KNaMoI6 (space group Cc) | ML-r2SCAN+U+rVV10 | m_h*: 2.04 m_e